Machine-learning estimates for real and hypothetical materials (not calculations)

When mercury vanadium selenide (Hg$_{3}$VSe$_{4}$) (space group P1, no. 1) is calculated with ML-r2SCAN+rVV10, the Drude plasma frequency is 0.87 eV.
When AuSn$_{3}$Cu$_{3}$InBa$_{4}$ (space group Pmm2, no. 25) is calculated with ML-r²SCAN, the Drude plasma frequency is 2.60 eV.
We ran ML-r²SCAN on BiSc$_{15}$Sb$_{3}$P$_{12}$ (space group Cmmm, no. 65) and found that its Drude plasma frequency is 2.74 eV.
We ran ML-r²SCAN on intermetallic Ta$_{2}$Mn$_{3}$Sn (space group P6$_{3}$/mmc, no. 194) and found that its Drude plasma frequency is 1.80 eV.
We ran ML-r²SCAN on nickel aluminum germanide (NiAlGe$_{2}$) (space group P$\bar{3}$m1, no. 164) and found that its Drude plasma frequency is 5.82 eV.
When yttrium rhodium selenide (Y$_{7}$RhSe$_{5}$) (space group Cmcm, no. 63) is calculated with ML-r²SCAN, the Drude plasma frequency is 2.32 eV.
When KHf7TaC2N8 (space group Pm) is calculated with ML-r²SCAN, the r2SCAN plasma frequency is 3.51 eV.
When intermetallic LiScAu$_{6}$ (space group P4$_{3}$32, no. 212) is calculated with ML-r²SCAN, the Drude plasma frequency is 4.35 eV.
We ran ML-r²SCAN on Cu2NiBS4 (space group I-4) and found that its Drude plasma frequency is 1.32 eV.
We ran ML-r²SCAN on NbMn2P4 (space group Immm) and found that its Drude plasma frequency is 2.67 eV.
When CaZrO (space group I41md) is calculated with ML-r²SCAN, the Drude plasma frequency is 1.70 eV.
We ran ML-r²SCAN on intermetallic CoPtSn$_{4}$ (space group R$\bar{3}$m, no. 166) and found that its Drude plasma frequency is 4.88 eV.
When intermetallic Au$_{10}$Al$_{2}$Bi (space group Cm, no. 8) is calculated with ML-r²SCAN, the Drude plasma frequency is 4.52 eV.
We ran ML-r²SCAN on Pd$_{9}$Fe$_{4}$Zn$_{4}$V$_{3}$Zr$_{6}$ (space group I$\bar{4}$m2, no. 119) and found that its Drude plasma frequency is 2.22 eV.
We ran ML-r²SCAN on Y2Pt8Mn (space group Amm2) and found that its Drude plasma frequency is 3.24 eV.
When Zr$_{4}$C$_{2}$Ir (space group Cmcm, no. 63) is calculated with ML-r²SCAN, the Drude plasma frequency is 2.97 eV.
When IrSrBaS$_{2}$N (space group P4$_{2}$/mmc, no. 131) is calculated with ML-r²SCAN, the Drude plasma frequency is 3.35 eV.
We ran ML-r²SCAN on intermetallic Sm$_{2}$Rh$_{3}$Ga$_{9}$ (space group Cmcm, no. 63) and found that its Drude plasma frequency is 3.11 eV.
When Ba7Sr5Ca6Zn2In2 (space group P4mm) is calculated with ML-r²SCAN, the Drude plasma frequency is 1.69 eV.
When intermetallic BaNiAuIn$_{2}$ (space group P4/nmm, no. 129) is calculated with ML-r²SCAN, the Drude plasma frequency is 4.10 eV.
When intermetallic Sr$_{3}$Rh$_{2}$Zn$_{9}$ (space group I$\bar{4}$m2, no. 119) is calculated with ML-r2SCAN, from the Fermi surface, the average unscreened plasma frequency is 3.54 eV.
When niobium nickel germanide (NbNi$_{3}$Ge$_{2}$) (space group I4/mcm, no. 140) is calculated with ML-r²SCAN, the Drude plasma frequency is 2.77 eV.
We ran ML-r²SCAN on intermetallic Ba$_{6}$CoAu$_{2}$ (space group Pnnm, no. 58) and found that its Drude plasma frequency is 1.53 eV.
When intermetallic In$_{3}$HfAg$_{12}$ (space group P4/mmm, no. 123) is calculated with ML-r²SCAN, the Drude plasma frequency is 5.23 eV.